formula & symmetry & case & functional & remark & result \\
\hline
monoclinic SnZnInSe$_3$ & P2$_1$/m & - & ML-r2SCAN+rVV10 & - & formation energy -0.52 eV/atom \\
monoclinic PrPt$_8$P$_2$(20$\bar{1}$) surface & C2/m & - & ML-r2SCAN & - & specific surface energy 1.36 J m-2 \\
cubic ZnIn$_2$O$_4$ (zinc indate) & Fd$\bar{3}$m & antisite Zn on the In sublattice (Zn$_{In}$) & ML-HSE06 & further charges may be stable & charge-state transition level (+1/0) referenced to the VBM 0.30 eV \\
tetragonal Sn (tin) & I4$_1$/amd & isolated Zr impurity & ML-r2SCAN & - & enthalpy of solution from the pure element 0.24 eV \\
cubic LaTa$_7$In$_8$Ni$_8$Te$_7$ & P$\bar{4}$3m & - & ML-r2SCAN & - & bulk modulus K 101 GPa \\
hexagonal TbTaC$_2$(10$\bar{1}$0) surface & P6$_3$/mmc & - & ML-r2SCAN & - & electron work function 3.17 eV \\
tetragonal KSr$_2$BiTi$_4$O$_{12}$ & P4mm & - & ML-r2SCAN & - & bulk modulus K 118 GPa \\
MoV on amorphous Al2O3 & - & - & ML-r2SCAN & a learned potential made the glass; this method failed a lab check & gate electrode EWF 3.94 eV \\
(CO2)3(Br2) & R-3c & - & ML-HSE06 & - & estimated energy gap 3.93 eV \\
Sr4RhSn8P8 & R-3m & - & ML-r2SCAN & - & estimated energy gap 0.00 eV \\
cubic terbium arsenide (100) contact to trigonal CaMg$_2$Sb$_2$(0001) & - & - & ML-r2SCAN+rVV10 with HSE06 band edges & this method failed a lab check; 4f levels left out & E$_c$ − E$_F$ at the interface 1.11 eV \\
hexagonal nickel antimonide (10$\bar{1}$1) on a tetragonal Ba$_4$Sb$_2$O(001) substrate & - & - & ML-r2SCAN+rVV10 & this method failed a lab check & W$_{sep}$ 1.30 J m-2 \\
orthorhombic Sr$_8$LiAg$_3$GePt$_3$ & Amm2 & - & ML-r2SCAN+rVV10 & - & formation energy -0.52 eV/atom \\
monoclinic Li$_3$Nb$_3$V$_2$Co$_5$Ge$_5$ & P2$_1$/c & - & ML-HSE06 & - & estimated energy gap 0.60 eV \\
rhombohedral CuRhO$_2$(10$\bar{1}$4)/orthorhombic molybdenum trioxide (100) heterojunction & - & - & ML-r2SCAN+rVV10 with HSE06 band edges & - & valence band offset ΔE$_v$ (positive if lower in MoO$_3$) 1.78 eV \\
Ba$_{0.5}$Pb$_{0.5}$HfO$_3$–YGa$_{0.5}$In$_{0.5}$O$_3$ heterointerface, coherently strained to (001)-oriented SrHfO$_3$ & - & - & an ML model of a dielectric-dependent hybrid + spin-orbit coupling & this method failed a lab check & conduction band offset ΔE$_c$ (positive if lower in Ba$_{0.5}$Pb$_{0.5}$HfO$_3$) 0.27 eV \\
cubic PdSi$_{64}$ & P$\bar{4}$3m & interstitial H (H$_{i}$) & an ML model of the study of a defect (r2SCAN, against HSE06's band edges) & further charges may be stable & defect formation energy at mid-gap under the most favorable growth conditions 1.47 eV \\
niobium nitride in contact with germanium(001) & - & - & ML-r2SCAN with HSE06 band edges & this method failed a lab check & E$_c$ − E$_F$ at the interface 0.72 eV \\
trigonal K$_4$Zn$_5$Cd$_2$Te$_6$S$_3$ & P3m1 & - & ML-r2SCAN+rVV10 & without LO-TO splitting & top zone-centre optical mode 335 cm-1 \\
a-SiTaON (19.3 at.% Si, 13.4 at.% Ta, 57.9 at.% O and 9.4 at.% N) & - & - & ML-r2SCAN & a learned potential made the glass & estimated E$_g$ including tail states 2.88 eV \\
monoclinic Ti$_4$PS$_5$ & C2/m & - & ML-r2SCAN & - & estimated energy gap 0.00 eV \\
rhombohedral Zn$_2$Sc$_2$O$_5$ & R3m & - & ML-r2SCAN, quasi-harmonic to first order & - & r²SCAN orientation-averaged coefficient of linear thermal expansion at 300 K 5.8 ppm/°C \\
tetragonal Ca$_2$Mn$_2$Zn$_2$Sn$_2$Mo & P4/mmm & - & ML-r2SCAN & - & free-carrier plasma frequency 2.54 eV \\
monoclinic AlSi$_3$N$_5$ & P2$_1$/m & - & ML-r2SCAN & - & modulus of rigidity 106 GPa \\